Machine-learning estimates, not calculations

4H-SiC, nearest-neighbour configuration of Mg substituting for Si and a single S atom replacing C
functional: ML-predicted HSE06
remark: shallow levels aren't counted
position of the +1/0 level above the VBM: 0.34 eV

alpha-Al2O3, substitutional S on the O site with one Mg atom in place of a host Al atom as its nearest neighbour
functional: ML-estimated HSE06
remark: shallow levels aren't counted
position of the +3/+1 level above the VBM: 1.19 eV

wurtzite GaN, extra F atom between lattice sites with Ba at a site normally held by Ga as its nearest neighbour
functional: estimated HSE06
remark: shallow levels aren't counted
(+1/0) level measured from the valence band maximum: 0.38 eV

monoclinic HfO2 (P21/c), Cu substituting for Hf next to N at an interstitial site
functional: surrogate HSE06
binding energy in the neutral charge state: 4.3 eV

Hf0.5Zr0.5O2 in hafnia's polar orthorhombic form, with Hf and Zr in alternate (001) planes, La occupying one Zr site and Cd at a site normally held by Zr side by side
functional: ML-estimated HSE06
binding energy for E_F pinned at the conduction band's bottom: -0.18 eV

α-quartz SiO2, nearest-neighbour configuration of the Zr-on-Si substitution and one Zn atom in place of a host Si atom
functional: surrogate HSE06
E_B (neutral): 1.02 eV

SiGe (F-43m), diffusing Mn interstitials carrying total charge +3, ordered zinc-blende
functional: ML-estimated r2SCAN
migration barrier: 0.85 eV